Surrogate-model predictions

α-quartz SiO2, O_Si-Re_Si complex / estimated HSE06 / binding energy with the Fermi level at mid-gap: 1.59 eV
sapphire (Al2O3), 1NN complex of one F atom in an interstitial position with interstitial O / ML-estimated HSE06 (remark: shallow levels aren't counted) / ε(-1/-3) − E_V: 4.52 eV
wurtzite AlN [P63mc], complex of K replacing an Al atom and W replacing an Al atom / ML-HSE06 (remark: shallow levels aren't counted) / transition level above valence band (+1/0): 2.38 eV
zinc-blende ZnS, Al_Zn substitutional defect and an interstitial Be atom on neighbouring sites / ML-predicted HSE06 (remark: shallow levels aren't counted) / ε(+3/+1) − E_V: 1.92 eV